Machine-learning estimates, not calculations

At the estimated HSE06 level, the nearest-neighbour configuration of substitutional Ga on the B site and the V_B defect in bulk hexagonal BN (remark: shallow levels aren't counted) shows a transition level above valence band (-2/-3) of 4.82 eV.
According to ML-HSE06, Y on Si's site next to Zr on Si's site in α-quartz SiO2 [P3221] (remark: shallow levels aren't counted) has a +1/0 level, VBM-referenced of 1.18 eV.
At the estimated HSE06 level, the Fe_Al-Zn_Al pair in wurtzite AlN (remark: shallow levels aren't counted) shows a E(0/-1) − E_VBM of 1.15 eV.
According to ML-predicted HSE06, the Mg-on-Ca substitution next to an interstitial C atom in CaF2 [Fm-3m] (remark: shallow levels aren't counted) has a position of the +1/0 level above the VBM of 4.85 eV.
At the estimated HSE06 level, C on O's site next to S on O's site in bixbyite In2O3 [Ia-3] (remark: shallow levels aren't counted) shows a thermodynamic +8/+6 level above the valence band of 0.38 eV.
At the estimated HSE06 level, the P_O-V_O complex in polar orthorhombic HfO2 (remark: shallow levels aren't counted) shows a +1/-1 level relative to the VBM of 4.37 eV.
At the surrogate HSE06 level, As at an Y site next to an O_i interstitial in cubic Y2O3 (remark: shallow levels aren't counted) shows a transition level above valence band (0/-2) of 3.27 eV.
According to estimated HSE06, O-site P complexed with interstitial vanadium in cuprite Cu2O (remark: shallow levels aren't counted) has a transition level ε(2+/1+) measured from the VBM of 0.14 eV.
At the estimated HSE06 level, Al on the Ga sublattice in the first coordination shell of a single N interstitial in zinc-blende GaAs [F-43m] (remark: shallow levels aren't counted) shows a 0/-1 thermodynamic level (from VBM) of 0.64 eV.
At the estimated HSE06 level, an interstitial Ni atom as a nearest neighbour of the Ta-on-Zr substitution in monoclinic ZrO2 [P21/c] (remark: shallow levels aren't counted) shows an energy of the 0/-1 transition above the valence band top of 4.86 eV.
According to estimated HSE06, aluminum on the zirconium site paired with a Fe_i interstitial in HfZrO4 [Pc] (an ordered alloy) (remark: shallow levels aren't counted) has an energy of the 0/-1 transition above the valence band top of 4.05 eV.
At the ML-predicted HSE06 level, C on N's site next to interstitial O in wurtzite GaN (remark: shallow levels aren't counted) shows a E(+5/+4) − E_VBM of 0.04 eV.
At the surrogate HSE06 level, Fe at an interstitial site and one Co atom in an interstitial position side by side in hafnon, HfSiO4 (remark: shallow levels aren't counted) shows a transition level above valence band (+2/+1) of 3.61 eV.
At the ML-estimated HSE06 level, La substituting for O paired with a Sc_Al substitution in rhombohedral LaAlO3 [R-3c] (remark: shallow levels aren't counted) shows a transition level above valence band (+3/+1) of 3.2 eV.
According to surrogate HSE06, a nearest-neighbor pair of Ni replacing a W atom and substitutional Mo on the W sublattice in bulk 2H-WSe2 (remark: shallow levels aren't counted) has a transition level above valence band (0/-1) of 0.58 eV.
At the ML-estimated HSE06 level, In on the Ge site beside Au substituting for Ge in germanium (remark: shallow levels aren't counted) shows a transition level above valence band (0/-1) of 0.16 eV.
At the ML-HSE06 level, an interstitial N atom next to Nb at a site normally held by Ga in β-Ga2O3 (remark: shallow levels aren't counted) shows a transition level above valence band (0/-1) of 4.04 eV.
At the ML-predicted HSE06 level, B on Si's site next to Ni on Ge's site in SiGe, ordered as zinc blende (the real alloy is random) (remark: shallow levels aren't counted) shows a 0/-1 charge-state transition energy above the VBM of 0.4 eV.
At the ML-predicted HSE06 level, P on Si's site next to S on C's site in 3C-SiC (remark: shallow levels aren't counted) shows a +3/+2 level, VBM-referenced of 1.56 eV.
According to ML-HSE06, chlorine on the oxygen site next to a Ni_i interstitial in theta-Al2O3 (remark: shallow levels aren't counted) has a +3/+2 charge-state transition energy above the VBM of 1.69 eV.
At the ML-HSE06 level, Al substituting for In adjacent to a single Fe atom replacing Zn in InGaZnO4 [P2/m] (an ordered alloy) (remark: shallow levels aren't counted) shows an energy of the +2/+1 transition above the valence band top of 0.03 eV.
At the estimated HSE06 level, the C_P-In_i pair in zinc-blende InP (remark: shallow levels aren't counted) shows a ε(+2/0) referenced to the valence band edge of 0.84 eV.
According to estimated HSE06, a complex of a Zr_Zn substitution and a zinc vacancy in zinc-blende ZnSe (remark: shallow levels aren't counted) has a thermodynamic charge transition level (+1/0) from the valence band of 0.11 eV.
According to ML-predicted HSE06, a complex of tin on the scandium site and zinc on the scandium site in bixbyite Sc2O3 (remark: shallow levels aren't counted) has an energy of the 0/-2 transition above the valence band top of 4.53 eV.
According to surrogate HSE06, a single Sb atom replacing B with the Al-on-B substitution as its nearest neighbour in cubic BAs [F-43m] (remark: shallow levels aren't counted) has a E(+2/+1) − E_VBM of 1.05 eV.
According to surrogate HSE06, Cl at a site normally held by Si and a single Fe interstitial on neighbouring sites in diamond cubic Si [Fd-3m] (remark: shallow levels aren't counted) has a +1/0 charge-state transition energy above the VBM of 0.84 eV.
According to ML-HSE06, N on O's site next to S on O's site in MgO [Fm-3m] (remark: shallow levels aren't counted) has a transition level above valence band (+2/+1) of 0.96 eV.
At the ML-estimated HSE06 level, the La_Si-Mn_i complex in zircon (ZrSiO4) (remark: shallow levels aren't counted) shows a transition level above valence band (+2/+1) of 2.29 eV.
According to ML-HSE06, the Li_In-V_Ga pair in CuAu-I ordered InGaAs2 [P-4m2] (an ordered alloy) (remark: shallow levels aren't counted) has a (-1/-2) level measured from the valence band maximum of 0.5 eV.